Estimated by a model fitted to DFT

[estimated r²SCAN+rVV10] rock-salt ThSe(100)/cubic ZnAl2O4(100) interface (remark: this method failed a lab check: work of separation): work of interfacial separation = 2.8 J/m²
[estimated r²SCAN+rVV10] Fm-3m Al(100) on Fm-3m LaN(100) (remark: this method failed a lab check: work of separation): work of interfacial separation = 1.4 J/m²
[estimated r²SCAN+rVV10] orthorhombic Nb2B3(010)/cubic HfRu(111) interface: work of interfacial separation = 4.4 J/m²
[estimated r²SCAN+rVV10] CaWO4(112)/Pt(111) interface (remark: this method failed a lab check: a work of adhesion's change between two substrates): work of separation (WoS) = 0.8 J/m²
[estimated r²SCAN+rVV10] fcc Al(100)/trigonal MgBe2N2(10-11) interface (remark: this method failed a lab check: work of separation): work of interfacial separation = 0.5 J/m²
[estimated r²SCAN+rVV10] hexagonal Nb2GaC(0001)/fcc Pb(100) interface: work of interfacial separation = 2.5 J/m²
[estimated r²SCAN+rVV10] Rh(001) on CaO(110) (rock salt structure) (remark: this method failed a lab check: a work of adhesion's change between two substrates): work of separation (WoS) = 1.8 J/m²
[estimated r²SCAN+rVV10] orthorhombic Mo2C(010)/half-Heusler LiZnN(110) interface (remark: this method failed a lab check: work of separation): work of interfacial separation = 2.9 J/m²
[estimated r²SCAN+rVV10] cubic GaP(110)/monoclinic Sr2B2O5(100) interface: work of interfacial separation = 0.7 J/m²
[estimated r²SCAN+rVV10] hexagonal Ru(0001)/cubic Mo3Si(100) interface: work of interfacial separation = 4.9 J/m²
[estimated r²SCAN+rVV10] hexagonal Ti2GaC(10-10)/trigonal CaO2H2(0001) interface (remark: this method failed a lab check: work of separation): work of interfacial separation = 0.8 J/m²
[estimated r²SCAN+rVV10] Nb2C(0001)/V(110) interface (remark: this method has passed no lab check, and failed one on pairs that react): work of separation (WoS) = 5.2 J/m²
[estimated r²SCAN+rVV10] cubic Cu3Au(100)/hexagonal AlB2(0001) interface: work of interfacial separation = 3.6 J/m²
[estimated r²SCAN+rVV10] cubic LaS(100)/hexagonal NbN(10-10) interface: work of interfacial separation = 2.2 J/m²
[estimated r²SCAN+rVV10] tetragonal CoGa3(001)/cubic ScPt3(100) interface: work of interfacial separation = 4.1 J/m²
[estimated r²SCAN+rVV10] tetragonal K2UO4(001)/β-Ba2TiO4(10-1) interface: work of interfacial separation = 0.5 J/m²